Machine-learning estimates, not calculations

crystal & method & remark & interface separation energy [J m⁻²] \\
\hline
R3m NiS(11-20) on Fd-3m LaRu2(110) & ML-predicted r2SCAN+rVV10 & - & 2.68 \\
Fm-3m Co$_{2}$MnGa(110) on top of F-43m GaP(110) & ML-predicted r2SCAN+rVV10 & this method failed a lab check: work of separation & 2.23 \\
I4$_{1}$/amd Mo$_{2}$N(101) on top of P6/mmm SrPd$_{5}$(10-10) & ML-predicted r2SCAN+rVV10 & - & 4.64 \\
F-43m ZnTe(111)A on top of C2/m Ga$_{4}$GeO$_{8}$(20-1) & ML-predicted r2SCAN+rVV10 & - & 0.92 \\
Fd-3m MgRh$_{2}$O$_{4}$(100) on top of Fd-3m ZnRh$_{2}$O$_{4}$(100) & ML-predicted r2SCAN+rVV10 & - & 4.63 \\
Pnma PtSi(100) on P6/mmm BaAg5(10-10) & ML-predicted r2SCAN+rVV10 & - & 2.38 \\
Pnma PtGe(001) on top of Pna2$_{1}$ MgGeN$_{2}$(010) & ML-predicted r2SCAN+rVV10 & this method failed a lab check: work of separation & 2.15 \\
P-3c1 Mg$_{4}$Ta$_{2}$O$_{9}$(0001) on top of R-3c TeO$_{3}$(0001) & ML-predicted r2SCAN+rVV10 & - & 1.88 \\